Machine-learning estimates, not calculations

Compound, Theory, Remark, Interfacial work of separation [J m-2]
WP2(010) on an AlN(10-10) substrate, estimated r2SCAN+rVV10, this method failed a lab check: work of separation, 1.88
P63/mmc Ti3Al(10-10) on Immm V3B4(001), estimated r2SCAN+rVV10, -, 5.04
ScAl3(111) on a WC(10-10) substrate, estimated r2SCAN+rVV10, -, 3.54
CuZn(110) on Sr-ended SrHfO3(101) (orthorhombic perovskite structure), estimated r2SCAN+rVV10, this method failed a lab check: a work of adhesion's change between two substrates, 1.05
P4/mmm CuAu(101) on R32 Ni3S2(10-11), estimated r2SCAN+rVV10, -, 1.52
Ru(0001)/RuO2(100) (rutile type) stack, estimated r2SCAN+rVV10, "this method has passed no lab check, and failed one on pairs that react", 2.94
In(110) on a Ge2ON2(100) substrate, estimated r2SCAN+rVV10, this method failed a lab check: work of separation, 2.14
V3Ge(100) on a Bi(01-12) substrate, estimated r2SCAN+rVV10, -, 2.13
Zn(0001) on an Ir2P(100) substrate, estimated r2SCAN+rVV10, -, 3.57
K2PdCl6(111) on a ScAl3C3(0001) substrate, estimated r2SCAN+rVV10, -, 2.3
TaP(001) on a Zr(10-11) substrate, estimated r2SCAN+rVV10, -, 4.81
Fm-3m TiC(100) on Fm-3m PrN(100), estimated r2SCAN+rVV10, this method failed a lab check: work of separation, 1.18
Cd(0001) on Zr-ended Zr2SnC(0001) (211 MAX structure), estimated r2SCAN+rVV10, "this method has passed no lab check, and failed one on pairs that react", 2.65
Ca2Pt3O8(0001) on a 6H SiC(0001)A substrate, estimated r2SCAN+rVV10, -, 3.45
LiTl(111) on a KNdS2(10-14) substrate, estimated r2SCAN+rVV10, this method failed a lab check: work of separation, 0.73
R-3m RbLaS2(0001) on P-3m1 MgCl2(0001), estimated r2SCAN+rVV10, -, 0.14